ML estimates for known or invented materials:

crystal & symmetry & case & method & remark & (0/-1) CTL above the VBM [eV] \\
\hline
Ca2GeSiN4 & I-4 & Al on Si's site & ML-r²SCAN with HSE06 band edges & further charges may be stable & 0.8 \\
Bi2Te3 & Pnma & Ta on Bi's site & ML-HSE06 hybrid DFT & further charges may be stable & 1.0 \\
MgCd2ZnSe4 & I-4 & Li on Mg's site & ML-r²SCAN+rVV10 with HSE06 band edges & further charges may be stable & 0.3 \\
Ag$_{2}$GeS$_{3}$ & Cmc2$_{1}$ & Na$_{Ge}$ center & ML-HSE06 hybrid DFT & further charges may be stable & 0.6 \\